Machine-learning estimates for real and hypothetical materials (not calculations)

At the ML-RPBE level, the (01$\bar{1}$2) surface plane of GeV$_4$Se$_8$ (space group R3m) shows a RPBE adsorption energy of H of 0.2 eV.

According to ML-r2SCAN+rVV10, Pnma LaYO3(100) on Pnma Sr3GeO(100) (remark: this method failed a lab check) has an interface separation energy of 1.0 J m-2.

According to ML-r2SCAN+rVV10 with HSE06 band edges, the P6$_3$/mmc MoS$_2$ (0001)/P4/mmm K$_2$PdCl$_4$ (001) interface has a valence-band edge of MoS$_2$ above that of K$_2$PdCl$_4$ of 0.0 eV.

At the ML-r2SCANh level, Mg$_{13}$BeSn$_{13}$SiP$_{28}$ (space group P1) shows an estimated VBM–CBM gap of 2.3 eV.

At the ML-r2SCAN+rVV10 with HSE06 band edges level, CuAu (101) bonded to MgAl$_2$O$_4$ (001) shows an n-type Schottky barrier of 3.6 eV.

At the ML-r2SCAN+rVV10 level, Ho$_3$FeB$_2$O$_9$ (space group R$\bar{3}$c) (at a temperature of 300 K) shows a lattice thermal conductivity without isotope scattering of 4 W/(m·K).

At the ML-r2SCAN meta-GGA level, a-Ge–Ti–Si–Zr–O (11 at.% Ge, 8.7 at.% Ti, 7.7 at.% Si, 6 at.% Zr and 66.7 at.% O) (remark: a learned potential made the glass) shows a total dielectric constant (electronic + ionic) of 10.

According to ML-r2SCAN+U, Cu$_4$Mn$_2$TiSnO$_8$ (space group P1) has a formation enthalpy of -1.7 eV/atom.

According to ML-r2SCAN+rVV10, a neutral O vacancy in La2Hf2Nb2O5F5 (space group P-1) (O-rich) has an E$_{form}$ of 6.4 eV.

At the ML-r2SCAN+rVV10 with HSE06 band edges level, Pm-3m YB6(110) on Fm-3m SrO(100) (remark: this method failed a lab check) shows an n-type Schottky barrier of 0.9 eV.

According to ML-DFT-LDA, Pt$_7$In (space group Fm$\bar{3}$m) has a shear modulus of 66 GPa.

At the ML-r2SCAN meta-GGA level, Zr in the Ir matrix (T = 600 K) shows a Gibbs energy of GB segregation of -0.8 eV.